Estimated by a model fitted to DFT

ML-predicted r²SCAN+rVV10 predicts that a C2/c Li₃TaO₄(001)/I4̄2d AgAlSe₂(101) junction has an ideal work of separation (W_sep) of 0.9 J m⁻².

ML-predicted r²SCAN+rVV10 predicts that a F4̄3m InAs(110)/F4̄3m SiGe(110) junction has an ideal work of separation (W_sep) of 1.43 J m⁻².

ML-predicted r²SCAN+rVV10 predicts that Pm-3m ZrRu(111) on Pa-3 PdSb2(111) has an ideal work of separation (W_sep) of 3.82 J m⁻².

ML-predicted r²SCAN+rVV10 gives a Fm3̄m Cu(110)/Fm3̄m CaF₂(110) junction (remark: this method failed a lab check: work of separation) an ideal work of separation (W_sep) of 0.61 J m⁻².

ML-predicted r²SCAN+rVV10 gives LaAlO₃(101̄0) (rhombohedral perovskite type) covered by Al(001) (remark: this method failed a lab check: a work of adhesion's change between two substrates) a separation work of 1.01 J m⁻².

ML-predicted r²SCAN+rVV10 predicts that a P4/nmm LiOH(001)/Pnma Sb₂S₃(101) junction has an ideal work of separation (W_sep) of 0.17 J m⁻².

ML-predicted r²SCAN+rVV10 predicts that a C2/m CuAl(001)/Im3̄m Fe(100) junction has an ideal work of separation (W_sep) of 4.32 J m⁻².

ML-predicted r²SCAN+rVV10 gives an I4₁/amd HfSiO₄(101)/P3₁21 Se(101̄0) junction an ideal work of separation (W_sep) of 0.56 J m⁻².

ML-predicted r²SCAN+rVV10 predicts that Cmcm NbB(010) on Pnna BiTaO4(010) (remark: this method failed a lab check: work of separation) has an ideal work of separation (W_sep) of 1.88 J m⁻².

ML-predicted r²SCAN+rVV10 predicts that a Fm3̄m Pt(110)/Pm3̄m VTc(110) junction has an ideal work of separation (W_sep) of 5.27 J m⁻².

ML-predicted r²SCAN+rVV10 predicts that a Pbca ZnAs(100)/R3̄c LaAlO₃(101̄4) junction has an ideal work of separation (W_sep) of 0.72 J m⁻².

ML-predicted r²SCAN+rVV10 gives Fm-3m LaMg3(111) on R-3 CaSnF6(01-12) (remark: this method failed a lab check: work of separation) an ideal work of separation (W_sep) of 3.3 J m⁻².